Machine-learning estimates, not calculations

ML-r²SCAN+rVV10 predicts that Fm-3m HfN(100) on P3121 IrGe4(10-11) has a work of separation of 2.36 J/m².
ML-r²SCAN+rVV10 predicts that P21/c Co2Al9(001) on C2/m CoGe(110) has a work of separation of 3.58 J/m².
ML-r²SCAN+rVV10 predicts that Nb4N5 (100) [I4/m] on a TlBiTe2 (01-12) [R-3m] substrate (remark: this method failed a lab check: work of separation) has a work of separation of 0.97 J/m².
ML-r²SCAN+rVV10 gives NaH (100) [Fm-3m] on an AlN (10-10) [P63mc] substrate a work of separation of 0.97 J/m².
ML-r²SCAN+rVV10 gives P6/mmm NbAu2(10-11) on P4132 Mo3Al2C(110) a work of separation of 3.59 J/m².
ML-r²SCAN+rVV10 predicts that Ni2Si (100) [Pnma] on a Ta2Ni (110) [I4/mcm] substrate has a work of separation of 5.05 J/m².
ML-r²SCAN+rVV10 predicts that Cs2S (100) [Pnma] on a ZnSnF6 (01-12) [R-3] substrate has a work of separation of 0.66 J/m².
ML-r²SCAN+rVV10 gives TiGa3 (112) [I4/mmm] on an YH2 (111) [Fm-3m] substrate a work of separation of 1.84 J/m².